Estimates for ideal, clean interfaces

When Pnma CoB(001) on Pm-3n W(100) is calculated with ML-r2SCAN+rVV10, the interfacial work of separation is 5.44 J m-2.

When Fm-3m Rb2PtCl6(111) on a R-3m NiCl2(0001) substrate is calculated with ML-r2SCAN+rVV10, the interfacial work of separation is 0.22 J m-2.